# ML estimates for real and hypothetical materials

In5RhY [P4/mmm]; ML-DFT (r2SCAN); Fermi velocity vF (rms) 8.3 ×10⁵ m/s
Ac5Gd11O24 [C2], absolute temperature 300 K; ML-DFT (r2SCAN); thermal diffusivity of the lattice 2.85 mm²/s